Estimates, from a fitted model

For each compound: ML-estimated elastic constant C44 [GPa]; ML-estimated bulk modulus B [GPa]; ML-estimated mean atomic volume [Å^3]; ML-estimated total thermal conductivity [W/m·K]; ML-estimated θ_D [K]
SnTa<sub>3</sub>K<sub>2</sub>Cs, 9.0 26.2 32 2.9 140
Sb<sub>0.96</sub>Si<sub>0.04</sub>, 25.4 40.9 30 6.0 200
FeRu3, 179 272 13.3 48 490
Ta3Ir7 (Im-3m), 206 327 15.0 33 370
SnNaRbI<sub>4</sub>, 4.99 10.6 43 0.30 120
ZnHF (P4/nmm), 18.2 38.4 11.0 7.1 340
ReC, 195 417 10.2 67 570
Cd2C, 39.2 94 16.3 17 290
HoNi2B2C0.5Re0.5 (I4/mmm), 90 203 11.3 14 410
Ce<sub>0.33</sub>Y<sub>0.67</sub>, 20.0 32.5 34 9 180
Zn<sub>3</sub>Sc<sub>2</sub>Ge<sub>3</sub>, 53 86 17.4 22 370
La2Ag17, 30.2 82 19.2 40 200
GaCoCu, 65 148 12.2 24 360
In<sub>2</sub>Si, 18.1 52 24 34 200
ZnNiCo (Fm-3m), 77 150 11.9 45 370
Eu<sub>6</sub>VPrO<sub>13</sub>, 54 137 14.4 2.4 370
HfNb<sub>2</sub>Cr<sub>2</sub>Sb<sub>4</sub>Mo<sub>3</sub>, 80 150 18.2 3.4 330
SnTi<sub>4</sub>, 55 113 17.8 3.9 350
cubic CaKF<sub>3</sub>, 20.0 50 16.8 4.4 420
Fe<sub>1.99</sub>Ge<sub>0.01</sub>O<sub>3</sub>, 81 215 10.1 10 580
Mo<sub>3</sub>Sb<sub>6.28</sub>Te<sub>0.72</sub>, 69 113 22 3.7 280
S<sub>0.7</sub>Se<sub>0.3</sub>, 8.3 10.4 26 1.9 160
DyIr2B2C, 46.2 235 12.4 21 330
Nb<sub>0.32</sub>Mo<sub>0.68</sub>, 68 248 16.6 67 370